Values estimated by a neural network for possibly hypothetical materials (not calculations).

[ML-DFT-r2SCAN] YAg3P2S8 (No. 15): electron effective mass = 1.1 mₑ
[ML-DFT-r2SCAN] As2MnScS6 (No. 5): electron effective mass = 1.3 mₑ